Neural-network predictions for real and hypothetical materials (not calculations).

We ran ML-r2SCAN+rVV10 on Pd(111) on Li-terminated LiAlO₂(101) (γ-LiAlO2 structure) (remark: this method failed a lab check) and found that its work of separation is 0.8 J/m².
When Ce(111) on HfSiO4(101) (zircon structure) is calculated with ML-r2SCAN+rVV10 (remark: this method failed a lab check), the work of separation is 1.8 J/m².
We ran ML-r2SCAN+rVV10 on Cd(0001) on Ta-ended TaN(10−12) (tungsten carbide structure) (remark: this method failed a lab check) and found that its work of separation is 2.5 J/m².
When Mg(0001) on AlF3(11−20) (rhombohedral trifluoride structure) is calculated with ML-r2SCAN+rVV10 (remark: this method failed a lab check), the work of separation is 0.4 J/m².
When Os(0001) on Co-terminated CoSi(111) (FeSi structure) is calculated with ML-r2SCAN+rVV10 (remark: this method failed a lab check), the work of separation is 4.2 J/m².
When Fe(110) on V-terminated SrVO₃(001) (cubic perovskite structure) is calculated with ML-r2SCAN+rVV10 (remark: this method failed a lab check), the work of separation is 2.6 J/m².
When Ag(111) on Y₂O₃(110) (bixbyite structure) is calculated with ML-r2SCAN+rVV10 (remark: this method failed a lab check), the work of separation is 0.9 J/m².
We ran ML-r2SCAN+rVV10 on Ru(0001) on BeAl₂O₄(100) (olivine structure) (remark: this method failed a lab check) and found that its work of separation is 1.7 J/m².
We ran ML-r2SCAN+rVV10 on Sb(0001) on ReB₂(101̄0) (rhenium diboride structure) (remark: this method failed a lab check) and found that its work of separation is 1.7 J/m².
We ran ML-r2SCAN+rVV10 on Na(110) on TiSi₂(001) (C49 structure) (remark: this method failed a lab check) and found that its work of separation is 1.1 J/m².
When Li(110) on AlN(101̄0) (wurtzite structure) is calculated with ML-r2SCAN+rVV10 (remark: this method failed a lab check), the work of separation is 1.7 J/m².
When Ir(111) on Ta-terminated Ta₂B(001) (CuAl2 structure) is calculated with ML-r2SCAN+rVV10 (remark: this method failed a lab check), the work of separation is 6.3 J/m².
We ran ML-r2SCAN+rVV10 on Ba(110) on WB(110) (α-MoB structure) (remark: this method failed a lab check) and found that its work of separation is 2.0 J/m².
We ran ML-r2SCAN+rVV10 on Ti(0001) on WO₃(001) (monoclinic tungsten trioxide structure) (remark: this method failed a lab check) and found that its work of separation is 4.0 J/m².
When Ga(010) on PbWO4(101) (scheelite structure) is calculated with ML-r2SCAN+rVV10 (remark: this method failed a lab check), the work of separation is 0.5 J/m².
We ran ML-r2SCAN+rVV10 on Au(111) on Ta₂C(0001) (anti-CdI2 structure) (remark: this method failed a lab check) and found that its work of separation is 4.2 J/m².